Machine-learning estimates for real and hypothetical materials (not first-principles results)

## Mn3InO6 in Ia-3
ML-r2SCAN results
shear modulus: 71 GPa

## rubidium calcium iron phosphide RbCaFe4P4 in P4/mmm, tetragonal
ML-r2SCAN results
energy of formation: -0.6 eV per atom

## tetragonal PdHg(101)/cubic IrSb3(110)
ML-r2SCAN+rVV10 results
remark: this method failed a lab check
work of separation: 1.7 J/m²

## Ce2O2(O2) in R-3m, rhombohedral
ML-r2SCAN results
electronic permittivity: 6.8